| Compound | Space group | Case | Functional | Result |
|---|---|---|---|---|
| monoclinic TlAsIr2Se3O13 | Pc | - | ML-hybrid DFT (HSE06) | below-gap reflectance 0.118 |
| triclinic B14H15Cl2N3Hg | P-1 | - | ML-r2SCAN+rVV10 shifted to the HSE06 gap | threshold energy for direct absorption of 10 per micrometer 4.66 eV |
| NaCrGe2O6 | C2/c | at 300 K | ML-r2SCAN+U | median τph (heat carriers) 7.6 ps |
| La3RhCu | C2/m | - | ML-DFT (r2SCAN) | Im ε_inter at ħω = 0.75 eV 55 |